Machine-learning estimates, not calculations

When a nearest-neighbor pair of a Sn atom occupying an Al site and a P atom occupying an Al site in wurtzite AlN (P63mc) is calculated with ML-HSE06, the binding energy (positive if they attract) (Fermi level at the valence band's top) is -1.01 eV.